| formula | space group | system | theory | result |
|---|---|---|---|---|
| Rh2Mo3FeAl2O16 | P-1, #2 | - | ML-r²SCAN+U and HSE06 | static permittivity 11.9 |
| Zr2MgH6(11-23) | P-6m2, #187 | - | ML-DFT (r2SCAN) | surface energy 1.23 J/m2 |
| NbZrP | Pnma, #62 | paired Nb-on-Zr and Zr-on-Nb antisites, charge: 0 | ML-DFT (r2SCAN) | energy to exchange two nearby atoms 1.40 eV |
| NbMgLaSrO6 | Pc, #7 | at a temperature of 300 K | ML-DFT (r2SCAN) | isotopically pure lattice thermal conductivity 3.19 W/(m K) |
| Sc2EuSe4 | Pnma, #62 | - | ML-DFT (r2SCAN) | hole mass 19.6 m_e |
| Pt3K2O8 | C2/m, #12 | - | ML-GW (G0W0 from HSE06) | estimated band gap 1.32 eV |
| Ga5PtSc | P4/mmm, #123 | paired Sc-on-Pt and Pt-on-Sc antisites, charge: 0 | ML-DFT (r2SCAN) | energy to exchange two nearby atoms 1.96 eV |
| AgZnInF6 | R3 | (10-14) surface | ML-r²SCAN+rVV10 | surface energy 0.60 J/m2 |
| Na4SiS4 | P-42_1c, #114 | - | ML-HSEsol | static permittivity 7.7 |
| InRh3Ba2(10-10) | P6_3/mmc, #194 | - | ML-DFT (r2SCAN) | work function 2.27 eV |
| GaInSeS | P3m1, #156 | - | ML-r²SCAN+rVV10 | mean electron mass 0.170 m_e |
| In4FeSi3 | I4/mmm | (101) surface | ML-DFT (r2SCAN) | work function 4.22 eV |